Estimated by a model fitted to DFT

According to estimated r2SCAN+rVV10, Pm-3m TbMg(100) on Fd-3m LuRh2(100) has an interface separation energy of 3.76 J/m^2.